Within ML-r2SCAN, Pt₃IrSc₂Si₄ (space group P4̄m2, tetragonal) is found to have an E_f of -1.06 eV/atom.
Within ML-r2SCAN, SnFe₂Pr₂ (space group Cmmm, orthorhombic) is found to have an E_f of -0.20 eV/atom.
Within ML-r2SCAN+rVV10, LiNaRbAs (space group P2₁/m, monoclinic) is found to have an E_f of -0.59 eV/atom.
Within ML-r2SCAN+rVV10, Cu₂Br₁₃ (space group P1̄, triclinic) is found to have an E_f of -0.13 eV/atom.
SnAuEr (space group P6₃mc, hexagonal) was studied in ML-r2SCAN, where its E_f equals -0.90 eV/atom.
Within ML-r2SCAN+rVV10, ZnHgTe₂ (space group Ibam, orthorhombic) is found to have an E_f of -0.27 eV/atom.
CuOHF (space group P3̄m1, trigonal) was studied in ML-HSE06+D3, where its E_f equals -1.23 eV/atom.
Mo₂BiHgHf₂ (space group Pmn2₁, orthorhombic) was studied in ML-r2SCAN, where its E_f equals -0.11 eV/atom.
Na₃Sb (space group P6₃cm, hexagonal) was studied in ML-r2SCAN, where its E_f equals -0.56 eV/atom.
Ta₃LaO₈ (space group Pmma, orthorhombic) was studied in ML-r2SCAN, where its E_f equals -3.17 eV/atom.
Within ML-r2SCAN, Sc4GeS3 (space group Cmmm) is found to have an E_f of -1.84 eV/atom.
Within ML-r2SCAN+rVV10, Cr₂SbSe (space group P4/mmm, tetragonal) is found to have an E_f of -0.31 eV/atom.
Within ML-r2SCAN+rVV10, InNa₅Cl₈ (space group Cmmm, orthorhombic) is found to have an E_f of -1.94 eV/atom.
Within ML-r2SCAN, Y₃Si₆Ge₂Sb₃Pd₄Pt₃ (space group Immm, orthorhombic) is found to have an E_f of -0.75 eV/atom.
Hf₅Te₄ (space group I4/m, tetragonal) was studied in ML-r2SCAN, where its E_f equals -0.73 eV/atom.
RhMg₃Ba (space group Pm3̄m, cubic) was studied in ML-r2SCAN, where its E_f equals -0.25 eV/atom.
Ir₁₅Ni₅Zn₈Ti₁₂ (space group Pm, monoclinic) was studied in ML-r2SCAN, where its E_f equals -0.71 eV/atom.
PuBaLiO₅ (space group Pc, monoclinic) was studied in ML-r2SCAN+U, where its E_f equals -2.65 eV/atom.
Within ML-r2SCAN, Fe₂CdScY₂ (space group Pm3̄m, cubic) is found to have an E_f of 0.02 eV/atom.
Within ML-r2SCAN, Al8Ga8Sn8Ge7As32Pd (space group Pm) is found to have an E_f of -0.29 eV/atom.
Within ML-r2SCAN, Ba18Co5Mo10Rh3 (space group R-3m) is found to have an E_f of 0.10 eV/atom.
Within ML-r2SCAN+rVV10, Ge₁₀WS₈O₅ (space group P3̄, trigonal) is found to have an E_f of -0.67 eV/atom.
Zn₂Ni₅Ta (space group I4/mmm, tetragonal) was studied in ML-r2SCAN, where its E_f equals -0.26 eV/atom.
Bi₄Se₂S (space group R3̄m, rhombohedral) was studied in ML-r2SCAN+rVV10, where its E_f equals -0.30 eV/atom.